Formula & Space group & Theory & Ionic dielectric constant \\
\hline
Zn3Al2Te6 & C2 & ML-r²SCAN & 2.64 \\
Na₃FeO₃ & I-43m, cubic & ML-r²SCAN & 3.96 \\
CaV5S12 & P1 & ML-r²SCAN+U and HSE06 & 4.9 \\
MgNiNbO₄ & Pnma, orthorhombic & ML-r²SCAN+U and HSE06 & 11.4 \\
La9YOsS9O7 & Pbam & ML-r²SCAN & 15.4 \\
Pb2Cu(HHfO3)2(HfO3)2 & P-1 & ML-r²SCAN and HSE06 & 20.5 \\
CsScF₆ & R-3, rhombohedral & ML-r²SCAN+U and HSE06 & 4.20 \\
La₄Al₃Zn₄As₂O₁₈ & P-1, triclinic & ML-r²SCAN+U and HSE06 & 14.2 \\
SrLaF₅ & C2/c, monoclinic & ML-r²SCAN and HSE06 & 8.8 \\
Ba4TeSe2S & Imma & ML-r²SCAN and r²SCAN+rVV10 & 7.9 \\
RbY3F10 & Fm-3m & ML-r²SCAN & 6.2 \\
KYbF₄ & I4₁/a, tetragonal & ML-r²SCAN and HSE06 & 5.6 \\
Rb2Co2PtBr8 & C2/m & ML-r²SCAN and r²SCAN+rVV10 & 2.28 \\
Zn₃O₂S & P4₂/mnm, tetragonal & ML-r²SCAN & 5.2 \\
Cs₄K₂CuTi₂O₈ & P4₂/mnm, tetragonal & ML-r²SCAN and HSE06 & 6.3 \\
ZrPtF6 & R3 & ML-r²SCAN and HSE06 & 3.48 \\
Nb₂CaCrO₆ & C2/m, monoclinic & ML-r²SCAN+U and HSE06 & 11.7 \\
SrGd2Si3O10 & P21/m & ML-r²SCAN and HSE06 & 6.6 \\
K₄BaCl₆ & R-3c, rhombohedral & ML-r²SCAN and r²SCAN+rVV10 & 3.43 \\
RhPS & P2₁3, cubic & ML-r²SCAN & 2.52 \\
HgBeSe₂ & P-4m2, tetragonal & ML-r²SCAN and r²SCAN+rVV10 & 6.4 \\
lanthanum zinc titanate & C2/m, monoclinic & ML-r²SCAN+U and HSE06 & 34.5 \\
MgSn(SO₄)₂ & C2/m, monoclinic & ML-r²SCAN & 16.7 \\
Ra3Sr3Nb6Pb2O24 & P-1 & ML-r²SCAN & 38.5 \\